formula	functional	unrelaxed work of separation [J/m²]
monolayer arsenene on Sn(100)	ML-r²SCAN+rVV10	0.40
PdTe2 contact to single-layer PtSe2	ML-r²SCAN+rVV10	0.31
TiC(100) contact to single-layer MoSSe (S side down)	ML-r²SCAN+rVV10	0.48
Cd(10-10) contact to single-layer InSe	ML-r²SCAN+rVV10	0.34